Estimates, from a fitted model

# ML-estimated high-frequency dielectric constant; ML-estimated band-gap energy [eV]
Pd<sub>0.8</sub>Cu<sub>0.2</sub>F<sub>2</sub> | 3.2 2.79
Cr<sub>0.67</sub>O<sub>1.9</sub>Te<sub>0.1</sub> | 4.5 1.27
YSmO<sub>3</sub> | 4.1 5.39
Al0.65Ga1.35O3 | 3.4 5.64
I1.9Cl0.1O4 | 4.7 3.10
Li<sub>3</sub>VS<sub>4</sub> | 4.4 2.18
Pd<sub>0.04</sub>Ru<sub>0.96</sub>S<sub>1.95</sub> | 13 1.31
MnI | 5.6 3.10
LaTaZnS<sub>5</sub> | 8 1.60
RbAsO<sub>3</sub> | 2.5 4.91
Cu<sub>1.96</sub>S<sub>0.98</sub>Se<sub>0.02</sub> | 9 2.06
CrOsAs | 21 0.39
As<sub>4</sub>Se<sub>3</sub>O<sub>12</sub> | 3.6 4.03
Al<sub>0.12</sub>Ga<sub>0.38</sub>B<sub>0.15</sub>In<sub>0.35</sub>P | 9 1.89
Cs<sub>0.08</sub>Li<sub>0.92</sub>F | 1.9 12.06
La<sub>2</sub>In<sub>2</sub>P<sub>2</sub>O<sub>11</sub> | 3.4 4.75
Sr<sub>4</sub>MgGe<sub>2</sub>N<sub>6</sub> | 4.9 2.56
La<sub>2</sub>SnZnO<sub>6</sub> [P2<sub>1</sub>/c, monoclinic] | 4.3 4.15
InMnF5 | 2.1 5.07
Te<sub>0.8</sub>S<sub>0.2</sub> | 18 0.67
AgIr<sub>2</sub>Br<sub>6</sub>Cl | 5.1 1.62
YInSe<sub>2</sub> | 8 1.17
CaS<sub>6</sub>P<sub>10</sub>O<sub>10</sub> | 3.7 3.77
KTiNbO5 | 4.2 3.25